A fitted model's guesses for possibly hypothetical materials (not first-principles results).

Compound & Space group & Functional & Remark & Result \\
\hline
Cd1 Hg1 S4 Zn2 & I$\bar{4}$2m & ML-r2SCAN+rVV10 & - & B$_0$ 71 GPa \\
amorphous SiO$_{2}$–Al$_{2}$O$_{3}$–Y$_{2}$O$_{3}$ (65.8 mol% SiO$_{2}$, 23.5 mol% Al$_{2}$O$_{3}$, 10.7 mol% Y$_{2}$O$_{3}$) & - & ML-r2SCAN+rVV10 & a learned potential made the glass & formation energy per atom (E$_{form}$) -3.19 eV/atom \\